ZrVSe4 (2L); ML-r2SCAN+rVV10 (remark: this method failed a lab check); interlayer separation energy: 0.33 J m-2
amorphous SiO2–SrO–ZrO2–B2O3 (53.5 mol% SiO2, 19.3 mol% SrO, 20.3 mol% ZrO2, 7 mol% B2O3); ML-r2SCAN with HSE06's shift (remark: a learned potential made the glass; this method failed a lab check); predicted optical band gap Eg from the Tauc plot: 5.9 eV
Cr2Ir (Fd-3m, No. 227); ML-r2SCAN meta-GGA; formation enthalpy: 0.0 eV atom⁻¹
Hf5S8V3 (P-3, No. 147); ML-r2SCANh; predicted band gap: 0.0 eV
Zr3La deposited on a-SiO2; ML-r2SCAN meta-GGA (remark: a learned potential made the glass; this method failed a lab check); effective work function (EWF): 3.3 eV
a-Ga29.9Si4.6Ti3.8O61.7; ML-r2SCAN meta-GGA (remark: a learned potential made the glass); εs: 11
Co2FeRh3 (Pm, No. 6); ML-r2SCAN meta-GGA; predicted band gap: 0.0 eV
O2PdPtSc6 (P6/mmm, No. 191); ML-r2SCAN meta-GGA; shear modulus G: 48 GPa
B3Co4Mn2 (I4/mcm, No. 140); ML-DFT (PBEsol); incompressibility: 262 GPa
Br5FGeRb2 (I4mm, No. 107); ML-r2SCAN+rVV10; effective mass of a hole (m*h): 1.3 m_0
LiAgTi2F10·2H2O (P1, No. 1); ML-GW (G₀W₀@HSE06); predicted band gap: 6.7 eV
AlAs1−xPx (x = 0.6875)/Si1−xGex (x = 0.125) heterojunction (substrate: GaAs(110)); ML-HSE06 + SOC (remark: this method failed a lab check); valence band discontinuity ΔEv (positive if higher in the first layer): -0.8 eV
CaCd9O10 (P-1, No. 2), (010)-oriented surface; ML-r2SCAN meta-GGA; ionization potential (IP): 5.0 eV
amorphous Ta75Te25 oxide; ML-r2SCAN+rVV10 (remark: a learned potential made the glass); elastic modulus: 79 GPa
interface between YIr and ZnSe(001); ML-r2SCAN meta-GGA; areal energy density of the interface: -0.7 J m-2
HgK8Li8Mg7Te16 (I-4m2, No. 119); ML-r2SCAN meta-GGA; electron band mass: 0.4 m_0
amorphous SiO2/HfO2 with an oxide layer of 75% Sc and 25% Pb; ML-r2SCAN meta-GGA (remark: a learned potential made the glass; this method failed a lab check; the HfO2 is largely crystalline); gate threshold voltage shift: -0.34 V
Fe3Si(111) (Fm-3m) on top of Pd3B(010) (Pnma), coincidence cell 3; ML-r2SCAN+rVV10 (remark: this method failed a lab check); work of interfacial separation: 4.1 J m-2
KNaNiGeP (I4/mmm); ML-vdW-DF3-opt2; predicted band gap: 0.0 eV
LiScSn2 (P4/mmm, No. 123); ML-r2SCAN meta-GGA; ħω_p: 5.9 eV
KNbO3/SrHfxSn1−xO3 (x = 0.25) heterojunction (substrate: BaTi0.25Ge0.75O3(001)); an ML model of a dielectric-dependent hybrid + SOC (remark: this method failed a lab check); conduction band discontinuity ΔEc (positive if higher in the second layer): 2.1 eV
AlCuSe4Si (I-4, No. 82), (213)-oriented surface; ML-r2SCAN+rVV10; ionization potential (IP): 5.6 eV
BaGePt3Si (Cmcm, No. 63); ML-r2SCAN meta-GGA; ħω_p: 3.5 eV
amorphous B81N19 at 3.190 g/cm³; ML-r2SCAN+rVV10 (remark: a learned potential made the glass); elastic modulus: 645 GPa